Calculated results with some random noise added

Formula	Symmetry	System	Functional	Result
monoclinic HfO2	P21/c	Si on Hf's site next to a vacancy of O	approximate hybrid DFT (HSE06)	E_c − ε(-/2-) 0.83 eV
MgO (magnesium oxide)	Fm-3m	Na–Ga defect pair (Na(Mg)–Ga(Mg))	approximate hybrid DFT (HSE06)	E_c − ε(0/2-) 0.24 eV